cubic BaS(100)/trigonal CaMg2Sb2(0001) heterointerface
functional: ML-r²SCAN+rVV10 with HSE06 band edges
valence band offset Ev(BaS) − Ev(CaMg2Sb2): -2.33 eV